compound  method  remark  n-SBH [eV]
Cmcm SrSn (010) contact to I4_1/a BaMoO4 (101), coincidence cell 2  ML-r2SCAN+rVV10 with HSE06 band edges  this method failed a lab check  0.30
P4/nmm TaMoN(001) on P42/mnm SnO2(110), fit 2  ML-r2SCAN+rVV10 with HSE06 band edges  this method failed a lab check  -0.41
P4/mbm Hf3Si2 (100) contact to P6_3/mmc LiO (11-20)  ML-r2SCAN+rVV10 with HSE06 band edges  this method failed a lab check  1.35
I4/mcm Hf2Ge (211) contact to R-3 Ba2BiSbO6 (01-12), coincidence cell 3  ML-r2SCAN+rVV10 with HSE06 band edges  this method failed a lab check  0.74
P-6m2 MoP (10-11) contact to I-42d AgGaTe2 (101)  ML-r2SCAN+rVV10 with HSE06 band edges  this method failed a lab check  0.57
Pm-3m AuZn (110) contact to R3m BaTiO3 (11-20)  ML-r2SCAN+rVV10 with HSE06 band edges  this method failed a lab check  0.28
P6_3/mmc C (0001) contact to P-6m2 InSe (0001)  ML-r2SCAN+rVV10 with HSE06 band edges  this method failed a lab check  0.01
P42/mnm RuO2(100) on F-43m CdTe(110)  ML-r2SCAN+rVV10 with HSE06 band edges  this method failed a lab check  0.68
I4/mmm TiAl3 (112) contact to P6_3mc BeO (11-20), coincidence cell 4  ML-r2SCAN+rVV10 with HSE06 band edges  this method failed a lab check  4.63
P6_3/mcm Hf5Ge3 (10-10) contact to P4_2/mnm ZnF2 (110)  ML-r2SCAN+rVV10 with HSE06 band edges  this method failed a lab check  0.75
I4/mmm TiAl3(101) on P-3m1 SnS2(0001)  ML-r2SCAN+rVV10 with HSE06 band edges  this method failed a lab check  0.63
Im-3m K (111) contact to Fm-3m Rb2PbCl6 (111)  ML-r2SCAN+rVV10 with HSE06 band edges  this method failed a lab check  -0.35
I4/mmm Hf3Te2(001) on I-42d SiO2(101)  ML-r2SCAN+rVV10 with HSE06 band edges  this method failed a lab check  2.73
Fm-3m TbTe (100) contact to Cmce BaB2Se6 (001)  ML-r2SCAN+rVV10 with HSE06 band edges  this method failed a lab check; 4f levels left out  0.83
I4/m Zr5Te4 (110) contact to Cmc2_1 BaZnF4 (010)  ML-r2SCAN+rVV10 with HSE06 band edges  this method failed a lab check  0.75
P-3m1 Ta2C (0001) contact to R-3m Bi2Se3 (0001)  ML-r2SCAN+rVV10 with HSE06 band edges  this method failed a lab check  -0.65
P-3m1 TiTe2(0001) on R-3 CaPdF6(01-12)  ML-r2SCAN+rVV10 with HSE06 band edges  this method failed a lab check  0.68
Pm-3m HfRu(100) on Pca21 CoAsS(010)  ML-r2SCAN+rVV10 with HSE06 band edges  this method failed a lab check  0.72
Fd-3m NdPt2 (110) contact to 4H SiC (11-20)  ML-r2SCAN+rVV10 with HSE06 band edges  this method failed a lab check; 4f levels left out  1.70
P-6m2 MoP(10-11) on I41/a BaWO4(001)  ML-r2SCAN+rVV10 with HSE06 band edges  this method failed a lab check  1.70
R-3m Bi4Se3(0001) on I-42d CuInSe2(110)  ML-r2SCAN+rVV10 with HSE06 band edges  this method failed a lab check  0.08
I4/mmm ZrAl3 (001) contact to Pnma Nd2S3 (100)  ML-r2SCAN+rVV10 with HSE06 band edges  this method failed a lab check; 4f levels left out  -0.36
Fd-3m TiW (100) [bcc (100)] contact to Pm-3m UO3 (110)  ML-r2SCAN+rVV10 with HSE06 band edges  this method failed a lab check  0.40
Fd-3m MgCu2 (110) contact to F-43m InAs (110), coincidence cell 2  ML-r2SCAN+rVV10 with HSE06 band edges  this method failed a lab check  -0.31